Approximate values from a learned model for known or invented materials (not simulated directly)

At the ML-HSE06 hybrid DFT level, a (01-15)-oriented surface of CdInPTe (R3m, no. 160) (from the bulk band edges) shows an ionization energy of 5.41 eV.
According to ML-HSE06 hybrid DFT, a (110)-oriented surface of MnS2 (manganese disulfide) (Pa-3, no. 205) (from the bulk band edges) has an ionization energy of 5.98 eV.
According to ML-r2SCAN meta-GGA, a (010)-oriented surface of Ca2OCl2 (Ibam, no. 72) (from the bulk band edges) has an ionization energy of 5.92 eV.
At the ML-r2SCAN+rVV10 level, the (11-1) surface of TaSe4 (C2/c) (from the bulk band edges) shows an ionization energy of 4.68 eV.
At the ML-r2SCAN+rVV10 level, a (001)-oriented surface of LiGaS2 (lithium thiogallate) (I-4m2, no. 119) (from the bulk band edges) shows an ionization energy of 4.80 eV.
At the ML-HSE06 hybrid DFT level, a (010)-oriented surface of GaHf2TaO8 (Imm2, no. 44) (from the bulk band edges) shows an ionization energy of 8.61 eV.
At the ML-HSE06 hybrid DFT level, the (21-34) surface of Rh2Mo3O12 (R-3) (from the bulk band edges) shows an ionization energy of 8.12 eV.
According to ML-HSE06 hybrid DFT, a (310)-oriented surface of Pu2PbO5 (Cmc2_1, no. 36) (from the bulk band edges) has an ionization energy of 5.68 eV.
According to ML-HSE06 hybrid DFT, a (001)-oriented surface of chalcopyrite BeGeP2 (from the bulk band edges) has an ionization energy of 5.90 eV.
At the ML-HSE06 hybrid DFT level, the (01-12) surface of NaTaF6 (R-3) (from the bulk band edges) shows an ionization energy of 11.57 eV.
At the ML-HSE06 hybrid DFT level, a (100)-oriented surface of HgAl4O7 (C2/c, no. 15) (from the bulk band edges) shows an ionization energy of 7.79 eV.
At the ML-HSE06 hybrid DFT level, a (101)-oriented surface of BaTb2ZnO5 (Pnma, no. 62) (from the bulk band edges) (remark: 4f levels left out) shows an ionization energy of 5.25 eV.
According to ML-HSE06 hybrid DFT, a (0001)-oriented surface of CaCu(CO3)2 (R-3, no. 148) (from the bulk band edges) has an ionization energy of 7.54 eV.
According to ML-HSE06 hybrid DFT, the (01-12) surface of CaSnO3 (R-3) (from the bulk band edges) has an ionization energy of 6.77 eV.
According to ML-r2SCAN+rVV10, the (001) surface of Sc2S3 (C2/m) (from the bulk band edges) has an ionization energy of 5.58 eV.
At the ML-HSE06 hybrid DFT level, the (001) surface of RbNbO3 (P4mm) (from the bulk band edges) shows an ionization energy of 4.63 eV.
According to ML-HSE06 hybrid DFT, the (001) surface of BaV2O(PO4)2 (Pnma) (from the bulk band edges) has an ionization energy of 6.60 eV.
At the ML-r2SCAN+rVV10 level, a (100)-oriented surface of As2O5 (arsenic pentoxide) (Pnma, no. 62) (from the bulk band edges) shows an ionization energy of 9.84 eV.
According to ML-r2SCAN+rVV10, a (010)-oriented surface of C5H12N2O3 (P2/c, no. 13) (from the bulk band edges) has an ionization energy of 6.01 eV.
At the ML-r2SCAN+U level, a (10-10)-oriented surface of CuAs2O6 (P-31m, no. 162) (from the bulk band edges) shows an ionization energy of 8.47 eV.
According to ML-HSE06 hybrid DFT, the (010) surface of MgV2TeO7 (P-1) (from the bulk band edges) has an ionization energy of 6.57 eV.
According to ML-HSE06 hybrid DFT, a (10-1)-oriented surface of ordered Ba0.4Sr0.6O (C2/m, no. 12) (from the bulk band edges) has an ionization energy of 4.22 eV.
At the ML-r2SCAN meta-GGA level, a (010)-oriented surface of Sr2Ge5N8 (Cc, no. 9) (from the bulk band edges) shows an ionization energy of 5.07 eV.
At the ML-HSE06 hybrid DFT level, the (100) surface of KH2PO2 (Pnma) (from the bulk band edges) shows an ionization energy of 6.66 eV.
At the ML-HSE06 hybrid DFT level, the (112) surface of LuAsO4 (I41/amd) (from the bulk band edges) shows an ionization energy of 9.14 eV.
At the ML-r2SCAN+rVV10 level, a (001)-oriented surface of Na2Mg(SO4)2·16H2O (P-1, no. 2) (from the bulk band edges) shows an ionization energy of 6.81 eV.
According to ML-HSE06 hybrid DFT, a (010)-oriented surface of KCaWReO8 (P2/c, no. 13) (from the bulk band edges) has an ionization energy of 7.65 eV.
According to ML-r2SCAN+rVV10, a (210)-oriented surface of Rb3AsSe3 (P2_13, no. 198) (from the bulk band edges) has an ionization energy of 4.16 eV.
According to ML-HSE06 hybrid DFT, the (100) surface of Y2SnSe4 (C2/m) (from the bulk band edges) has an ionization energy of 4.72 eV.
At the ML-r2SCAN meta-GGA level, a (110)-oriented surface of Sr2GaAsTe5 (Cmc2_1, no. 36) (from the bulk band edges) shows an ionization energy of 5.06 eV.
According to ML-r2SCAN+rVV10, a (110)-oriented surface of C7H6Cl3NO (P2_12_12_1, no. 19) (from the bulk band edges) has an ionization energy of 6.19 eV.
At the ML-r2SCAN meta-GGA level, a (100)-oriented surface of Ba2CaMoO6 (P2_1/c, no. 14) (from the bulk band edges) shows an ionization energy of 6.00 eV.